- Ir(110)/1L-GaS junction: ML-r2SCAN+rVV10 with HSE06 band edges (remark: this method failed a lab check) electron barrier 0.93 eV
- monolayer HfSe2 on TiC(100): ML-r2SCAN+rVV10 with HSE06 band edges (remark: this method failed a lab check) electron barrier 0.24 eV
- Ta(111)/1L-GaSe junction: ML-r2SCAN+rVV10 with HSE06 band edges (remark: this method failed a lab check) electron barrier 1.78 eV
- Cu(111)/1L-phosphorene junction: ML-r2SCAN+rVV10 with HSE06 band edges (remark: this method failed a lab check) electron barrier 0.46 eV